foordite SnNb2O6 / ML-r2SCAN + SOC / magnitude of the valence-band spin splitting 0.00 meV
Ti8Tl24Te3SeO24 (Cc) / ML-r2SCAN + SOC / magnitude of the valence-band spin splitting 4.70 meV